Machine-learning estimates, not calculations

{"compound": "cubic FeRh(100)/orthorhombic SiSe2(110)", "method": "ML-r2SCAN+rVV10", "remark": "this method failed a lab check: work of separation", "work of separation [J/m²]": 1.79}